Surrogate-model predictions

surrogate HSE06 predicts that Cr at an interstitial site in the first coordination shell of the C_i defect in anatase TiO2 (I41/amd) (remark: shallow levels aren't counted) has a ε(+8/+7) above the valence band maximum of 1.24 eV.
ML-r2SCAN gives Sr migration by the vacancy mechanism in ZrO2 (P42/nmc) (tetragonal, on Zr's site, paired with a vacancy of Zr, charge -6) a long-range migration barrier of 3.12 eV.
ML-HSE06 gives the Mn interstitial, q = +2 in HfZrO4 (ordered ferroelectric) a kinetic barrier to long-range diffusion of 2.46 eV.
surrogate HSE06 predicts that a nearest-neighbor pair of Zn at a Ge site and a Zn atom occupying a Ge site in diamond-cubic Ge has a stabilization energy of the pair in Zn_Ge(-2) + Zn_Ge(-2) + 2 h⁺ → Zn_Ge–Zn_Ge(-2) of -0.26 eV.
surrogate HSE06 predicts that the P-on-O substitution with the Zr_Y substitutional defect as its nearest neighbour in bixbyite Y2O3 has a binding energy (attraction positive) for P_O(0) + Zr_Y(+1) → P_O–Zr_Y(+1) of 0.5 eV.
ML-estimated HSE06 predicts that the Au_Si-Mg_C pair in 4H-SiC has a binding energy (positive if they attract) (Au_Si(-1) + Mg_C(-2) → Au_Si–Mg_C(-3)) of 0.9 eV.
ML-HSE06 predicts that Mn interstitial in charge state +1 in GeO2 (P42/mnm) (rutile) has a migration barrier of 0.75 eV.
ML-HSE06 predicts that Ti on Al's site next to interstitial Be in α-Al2O3 has a binding energy associated with Ti_Al(0) + Be_i(0) → Ti_Al–Be_i(0) of 1.21 eV.